Values estimated by a neural network for materials that may not exist (not first-principles results)

With ML-r²SCAN with HSE06's shift, we obtain for melt-quenched amorphous silicon boron aluminum oxynitride (B/(Si+B+Al) = 0.31, Al/(Si+B+Al) = 0.12, N/(N+O) = 0.17) (remark: a learned potential made the glass; this method failed a lab check) an estimated E_Tauc of 5.99 eV.
With ML-r²SCAN+rVV10, we obtain for orthorhombic InVO4(011) covered by hexagonal YCo5(0001) (remark: this method failed a lab check) an interfacial work of separation of 2.22 J/m2.
Calculations on trigonal YNb3CrO9 (yttrium niobium chromium oxide) [P3m1, trigonal] with ML-r²SCAN+U yield a hole effective mass of 6.0 mₑ.
With ML-r²SCAN+rVV10, we obtain for monoclinic Cr8O2Sn5 [C2/m, monoclinic] a formation enthalpy of -0.34 eV per atom.